Estimates, from a fitted model

# ML-estimated thermal conductivity κ [W/(cm K)]; ML-estimated bulk modulus [GPa]; ML-estimated volume per atom [Å³]
Ca5Cu2Sb6 0.10 46.0 27
Mg2Ge0.54Si0.46 0.040 54 22
Ho3VS7 0.010 78 19.9
P4Se3 0.024 9.5 26
Ca3CdP4Sn 0.016 54 24
Re3Se4F 0.014 35.6 21
K3Bi2I6Cl3 (No. 164) 0.0028 14.0 39
Yb4Si2S2.25Se0.75O7 (No. 141) 0.025 130 14.1
SrCaSiS4 0.015 43.2 24
TiCoBi 0.14 128 18.0
Cd0.94Mg0.06GeAs2 0.040 67 25
magnesium germanium arsenide 0.08 63 24
Ag3AsW12O40 0.022 108 13.5
Zn2Si 0.09 77 17.4
ZrP2Pd2 0.14 149 15.3
NiSbPd 0.25 141 15.6
Ce2In0.92Si0.08 0.011 42.9 31
BaO3 0.016 60 15.6
CaP2Ge2 (No. 105) 0.042 63 21
BrCdHg4I6Se 0.0024 17.8 36
ZnSnSb0.73P1.27 0.029 65 25
Sr3Si2P4 0.028 54 25
Fe4Sb12Se 0.018 88 22
Cr6As2S 0.045 116 13.6